Note: every value here is a machine-learned estimate of the named method's result; none was calculated or measured. Some random noise has been added.

For a vacancy with one Sb and one Mg on neighbouring lattice sites in Si (Fd-3m), the total neutral-cluster binding energy at the ML-predicted HSE06 level of theory is 4.0 eV.
Using ML-predicted r2SCAN, we find that the impurity-modified work of separation for CuZn(110)/FeSi-type CoSi(110) with 2.8e14 Cl atoms per square centimetre between film and substrate (remark: not checked against measurements) is 1.1 J/m2.
Going by ML-predicted r2SCAN, the dopant segregation energy (positive if the dopant prefers the semiconductor interior to every interface site) for Ge at a site normally held by Si at the interface of Pt2Sn3 on Si(111) (remark: an idealized interface) should be 0.1 eV.
For a single N atom replacing O with substitutional Ag on the La site as its nearest neighbour in hexagonal La2O3, the ML-predicted HSE06 binding energy (neutral pair relative to its separate neutral parts, positive if bound) is 0.56 eV.
The ML-predicted r2SCAN data give the solute segregation energy (energy with the dopant at its preferred interface site less that with it in the semiconductor) for the Hf interstitial at the interface between amorphous La0.9Ga0.1O1.5 and SiGe(001) (remark: an idealized interface; a learned potential made the glass) as about -7.41 eV.
Q: What is the ML-predicted HSE06 binding energy (separated minus paired, all defects neutral) for a defect pair in HfSiO4 (I41/amd) with an interstitial Ti atom next to the F_O substitutional defect? A: about -0.7 eV.
